Estimated by a model fitted to DFT

Task: estimate the ML-predicted HSE06 result for N on O's site next to a vacancy of Hf in monoclinic HfO2 (space group P21/c).
Answer: binding energy when E_F lies at mid-gap 0.1 eV

Task: estimate the surrogate HSE06 result for interstitial Li next to interstitial N in 4H-SiC (space group P63mc).
Answer: binding energy (positive if they attract) (Li_i(+1) + N_i(0) → Li_i–N_i(+1)) 0.97 eV

Task: estimate the surrogate HSE06 result for Ga on Sn's site next to Ge on Sn's site in litharge-type SnO.
Answer: energy released by the reaction Ga_Sn(-1) + Ge_Sn(0) → Ga_Sn–Ge_Sn(-1) 0 eV

Q: What does ML-HSE06 give for the Cu_i-Na_i pair in zinc-blende GaAs (space group F-43m)?
A: The binding energy of the complex formed via Cu_i(-1) + Na_i(+1) → Cu_i–Na_i(0) is 0.6 eV.

Task: estimate the surrogate HSE06 result for the F_Si-Ga_Si complex in diamond cubic Si (space group Fd-3m).
Answer: binding energy for all-neutral constituents 2.18 eV

Task: estimate the surrogate HSE06 result for substitutional P on the O sublattice beside a C atom occupying a Si site in alpha-quartz SiO2 (space group P3221).
Answer: neutral-state association energy 2.15 eV

Task: estimate the ML-estimated HSE06 result for Se on O's site next to interstitial vanadium (V, which isn't a vacancy) in alpha-Al2O3 (space group R-3c).
Answer: binding energy (positive if they attract) (between neutral defects) 0.55 eV

Task: estimate the surrogate HSE06 result for Y at a site normally held by Zr and the Zr vacancy on neighbouring sites in monoclinic ZrO2.
Answer: fixed-charge binding energy (q = -1) 0.34 eV

Task: estimate the estimated HSE06 result for the Be_Ga-H_i pair in InGaZnO4 (space group P2/m) (an ordered alloy).
Answer: binding energy of the pair in charge state +1 0.4 eV

Task: estimate the ML-estimated HSE06 result for Cd on In's site next to Mg on In's site in bixbyite In2O3.
Answer: defect-pair binding energy for Cd_In(-1) + Mg_In(0) → Cd_In–Mg_In(-1) 0.32 eV

Q: What does ML-HSE06 give for the nearest-neighbour configuration of Al substituting for Ti and an interstitial Mn atom in rutile TiO2?
A: The complex binding energy with E_F at the host's own trapped hole's level is 0.5 eV.

Task: estimate the ML-predicted HSE06 result for a Sn atom occupying a Zn site next to a Zn_i interstitial in wurtzite ZnO.
Answer: Fermi-level-dependent binding energy at mid-gap -1.9 eV